Estimated by a model fitted to DFT

TiAl3(101) [I4/mmm]/TiTe2(0001) [P-3m1] junction
functional: estimated r2SCAN+rVV10
work of separation: 1.28 J/m²

PaAs(100) [Fm-3m]/La2O2S(01-11) [P-3m1] junction
functional: estimated r2SCAN+rVV10
remark: this method failed a lab check: work of separation
work of separation: 1.51 J/m²

Mg(0001) [P63/mmc]/YbHg(100) [Pm-3m] junction
functional: estimated r2SCAN+rVV10
work of separation: 1.69 J/m²

Ta2Ni(110) [I4/mcm]/Li2CN2(101) [I4/mmm] junction
functional: estimated r2SCAN+rVV10
remark: this method failed a lab check: work of separation
work of separation: 1.3 J/m²

YPt2(111) [Fd-3m]/NdCd(100) [Pm-3m] junction
functional: estimated r2SCAN+rVV10
work of separation: 3.48 J/m²

Pmmn RuB2(110) on P63/mmc Mg(0001)
functional: estimated r2SCAN+rVV10
work of separation: 2.63 J/m²

Nb3Ge(100) [Pm-3n]/TaSb2(001) [C2/m] junction
functional: estimated r2SCAN+rVV10
work of separation: 3.61 J/m²

RbSmS2(10-11) [R-3m]/RbSmSe2(10-11) [R-3m] junction
functional: estimated r2SCAN+rVV10
work of separation: 0.91 J/m²

ScPd3(100) [Pm-3m]/TiRu(100) [Pm-3m] junction
functional: estimated r2SCAN+rVV10
work of separation: 4.47 J/m²

Al2O3(01-12) [R-3c]/CdP2(010) [Pna21] junction
functional: estimated r2SCAN+rVV10
work of separation: 0.61 J/m²

P-4m2 InGaP2(100) [zincblende (110)] on I-42d SiO2(100)
functional: estimated r2SCAN+rVV10
work of separation: 1.42 J/m²

interface between Al(111) and TiO2-terminated SrTiO3(001) (cubic perovskite type)
functional: estimated r2SCAN+rVV10
remark: this method failed a lab check: a work of adhesion's change between two substrates
work of separation: 1.37 J/m²

TaRu(110) [P4/mmm]/Mo2N(001) [I41/amd] junction
functional: estimated r2SCAN+rVV10
work of separation: 4.52 J/m²

BaTiO3(210) [P4mm]/Ag3PO4(100) [P-43n] junction
functional: estimated r2SCAN+rVV10
work of separation: 1.38 J/m²

Ni(111) [Fm-3m]/Cu2O(110) [Pn-3m] junction
functional: estimated r2SCAN+rVV10
remark: this method failed a lab check: work of separation
work of separation: 2.31 J/m²

R-3m Sb2Te3(0001) on P212121 BaGeO3(001)
functional: estimated r2SCAN+rVV10
work of separation: 0.28 J/m²